MgZn2SiAu4 (space group P21/m) by ML-DFT-r2SCAN -> bulk resistivity at room temperature 17.5 μΩ·cm
BaBi₂ (space group Cmcm) by ML-PBEsol with spin–orbit coupling -> bulk resistivity at room temperature 73 μΩ·cm
VMoTc₂ (space group Amm2) by ML-DFT-r2SCAN -> bulk resistivity at room temperature 14.4 μΩ·cm
SrLa₂Ga₆ (space group P6/mmm) by ML-DFT-r2SCAN -> bulk resistivity at room temperature 82 μΩ·cm
Pd₃GaTe₂ (space group P6₃/mmc) by ML-DFT-r2SCAN -> bulk resistivity at room temperature 35.7 μΩ·cm
Ti4CuZn (space group P4/mmm) by ML-PBEsol with spin–orbit coupling -> bulk resistivity at room temperature 44.1 μΩ·cm
Ho3Th3InGa (space group P21/c) by ML-PBEsol with spin–orbit coupling -> bulk resistivity at room temperature 136 μΩ·cm
Si₃Bi₂Pd₄Au₆ (space group P4̄m2) by ML-DFT-PBEsol -> bulk resistivity at room temperature 26.5 μΩ·cm
IrTa₈ (space group I4/mmm) by ML-DFT-r2SCAN -> bulk resistivity at room temperature 17.6 μΩ·cm
Ac₁₀N₉H (space group P4/m) by ML-DFT-r2SCAN -> bulk resistivity at room temperature 66 μΩ·cm
Au3TiTe4 (space group P-43m) by ML-DFT-r2SCAN -> bulk resistivity at room temperature 128 μΩ·cm
Zr2NbHfB5 (space group P3m1) by ML-DFT-PBEsol -> bulk resistivity at room temperature 10.6 μΩ·cm
TiNb7N3 (space group P-1) by ML-DFT-r2SCAN -> bulk resistivity at room temperature 52 μΩ·cm
Co₂ZrSb (space group P6₃/mmc) by ML-PBEsol with spin–orbit coupling -> bulk resistivity at room temperature 88 μΩ·cm
Nb₄CP₂ (space group P6̄2m) by ML-DFT-r2SCAN -> bulk resistivity at room temperature 56 μΩ·cm
Ba₄Sr₆W₆N₁₇ (space group R3̄m) by ML-DFT-PBEsol -> bulk resistivity at room temperature 134 μΩ·cm